Surrogate-model predictions

When the tetragonal Mn$_{2}$Au(001)/cubic LaZn(100) interface is calculated with ML-predicted r2SCAN+rVV10, the work of separation W$_{sep}$ is 2.7 J/m2.
When Fm-3m CoSi2(111) on P63/mmc LiO(10-10) is calculated with ML-predicted r2SCAN+rVV10 (remark: this method failed a lab check: work of separation), the work of separation W$_{sep}$ is 0.69 J/m2.
We ran ML-predicted r2SCAN+rVV10 on the cubic MgAu(100)/α-Co$_{2}$Si(100) interface and found that its work of separation W$_{sep}$ is 3.26 J/m2.
We ran ML-predicted r2SCAN+rVV10 on Pm-3m Cu3Au(100) on Pnnm NiSb2(010) and found that its work of separation W$_{sep}$ is 2.01 J/m2.
We ran ML-predicted r2SCAN+rVV10 on the body-centered cubic Ta(100)/rhombohedral HgIn(01-12) interface and found that its work of separation W$_{sep}$ is 2.62 J/m2.
When the hexagonal WB$_{2}$(0001)/zinc-blende BN(100) interface is calculated with ML-predicted r2SCAN+rVV10 (remark: this method failed a lab check: work of separation), the work of separation W$_{sep}$ is 4.59 J/m2.
When the orthorhombic InS(101)/hexagonal K$_{3}$Bi(10-10) interface is calculated with ML-predicted r2SCAN+rVV10, the work of separation W$_{sep}$ is 0.8 J/m2.
When the tetragonal Pt$_{2}$Si(100)/tetragonal FePd(001) interface is calculated with ML-predicted r2SCAN+rVV10, the work of separation W$_{sep}$ is 3.75 J/m2.
We ran ML-predicted r2SCAN+rVV10 on Ni(001) on Nb2C(01−11) (anti-CdI2 structure) (remark: this method has passed no lab check, and failed one on pairs that react) and found that its work of separation W$_{sep}$ is 4.24 J/m2.
When the cubic RuAl(110)/hexagonal CdSe(0001)A interface is calculated with ML-predicted r2SCAN+rVV10 (remark: this method failed a lab check: work of separation), the work of separation W$_{sep}$ is 1.48 J/m2.
We ran ML-predicted r2SCAN+rVV10 on P4/mbm Ta3B2(110) on P63/m Nb3S4(11-20) and found that its work of separation W$_{sep}$ is 3.14 J/m2.
When Ir(001)/FeB-type TiSi(001) is calculated with ML-predicted r2SCAN+rVV10 (remark: this method has passed no lab check, and failed one on pairs that react), the work of separation W$_{sep}$ is 4.86 J/m2.
We ran ML-predicted r2SCAN+rVV10 on the orthorhombic Cu$_{3}$Sn(021)/L12 TmIn$_{3}$(111) interface and found that its work of separation W$_{sep}$ is 1.83 J/m2.
We ran ML-predicted r2SCAN+rVV10 on the hexagonal Ti(10-11)/body-centered cubic V(100) interface and found that its work of separation W$_{sep}$ is 4.39 J/m2.
We ran ML-predicted r2SCAN+rVV10 on the orthorhombic WP$_{2}$(010)/cubic LaMg(100) interface and found that its work of separation W$_{sep}$ is 3.19 J/m2.
When Y(0001)/Pb-terminated tetragonal perovskite-type PbTiO$_{3}$(100) is calculated with ML-predicted r2SCAN+rVV10 (remark: this method failed a lab check: a work of adhesion's change between two substrates), the work of separation W$_{sep}$ is 1.86 J/m2.
When the orthorhombic Nb$_{3}$B$_{4}$(001)/TiO$_{2}$(100) (P4$_{2}$/mnm) interface is calculated with ML-predicted r2SCAN+rVV10 (remark: this method failed a lab check: work of separation), the work of separation W$_{sep}$ is 2.25 J/m2.
When Cmcm YSi(111) on P-3m1 MgBe2N2(10-11) is calculated with ML-predicted r2SCAN+rVV10 (remark: this method failed a lab check: work of separation), the work of separation W$_{sep}$ is 0.8 J/m2.
When the bct In(101)/cubic HfW$_{2}$(100) interface is calculated with ML-predicted r2SCAN+rVV10, the work of separation W$_{sep}$ is 3.5 J/m2.
We ran ML-predicted r2SCAN+rVV10 on the cubic LaSe(100)/cubic perovskite KMgH$_{3}$(110) interface (remark: this method failed a lab check: work of separation) and found that its work of separation W$_{sep}$ is 0.79 J/m2.
We ran ML-predicted r2SCAN+rVV10 on the cubic HfRu(100)/tetragonal Pt$_{2}$Si(100) interface and found that its work of separation W$_{sep}$ is 4.45 J/m2.
When the tetragonal Pt$_{2}$Si(112)/tetragonal Mn$_{2}$Au(001) interface is calculated with ML-predicted r2SCAN+rVV10, the work of separation W$_{sep}$ is 3.27 J/m2.
When Pm-3m Ti3AlN(100) on Cmcm SrSn(111) is calculated with ML-predicted r2SCAN+rVV10, the work of separation W$_{sep}$ is 1.58 J/m2.
When the cubic Cu$_{3}$NbS$_{4}$(100)/cubic Cu$_{3}$TaS$_{4}$(100) interface is calculated with ML-predicted r2SCAN+rVV10, the work of separation W$_{sep}$ is 1.26 J/m2.